Estimates, from a fitted model

# ML-estimated thermal expansion coefficient [10⁻⁶/K]
Pnma GePb is 6.9
Ta3Re is 6.0
Al2SnO4 is 6.9
I41/acd Sn4Rh is 14.9
F is 44.1
Dy3MnP5 is 12.0
Li6PbO5 is 19.9
Mg2AsO4OH is 8.7